Source of all values: a machine-learned model estimating the named method's output, not calculations or measurements. Some random noise has been added.

Turning to Se substituting for Si placed at the Ru$_{2}$Si-on-SiGe(110) interface (remark: an idealized interface), the estimated DFT-r2SCAN interface segregation energy amounts to -2.6 eV.
The value we adopt for the estimated r2SCAN+rVV10 work of separation (relaxed separated slabs minus the joined interface, per unit area, with the impurity on its preferred side) of Sn(100) in contact with polar orthorhombic hafnia-type ZrO$_{2}$(110) across an interface containing Cl at 2/3 monolayer coverage (remark: this method failed a lab check: a work of adhesion's change between two substrates) is about 1.3 J/m².
Result for Te on O's site next to interstitial W in α-Al2O3 (R-3c), estimated DFT-HSE06 level, complex binding energy (energy cost of separating the pair) for neutral defects: 0.2 eV.
Based on estimated r2SCAN+rVV10, the relaxed work of separation for the Nb(110)-on-Ti$_{2}$N(111) interface carrying an amount of C equivalent to 1.06 ML (remark: this method has passed no lab check, and failed one on pairs that react) is estimated at about 2.9 J/m².
The estimated DFT-r2SCAN prediction for the work of separation (relaxed separated slabs minus the joined interface, per unit area, with the impurity on its preferred side) of Ag(001) on Ta-terminated Ta$_{2}$AlC(0001) with Al at a dose of 3.1e14 cm^-2 between them (remark: not checked against measurements) is 2.8 J/m².
When a sodium–rhenium defect pair (Na(Si)–Re(Si)) in zinc-blende SiGe (ordered alloy) is treated with estimated DFT-HSE06, the binding energy (positive if they attract) (between neutral defects) is 0.9 eV.
Modelling the vacancy–platinum complex (V_O–Pt_Ti) in anatase titanium dioxide with estimated DFT-HSE06, one finds that the binding energy E_b (energy released on pairing) for neutral defects is about 3.2 eV.
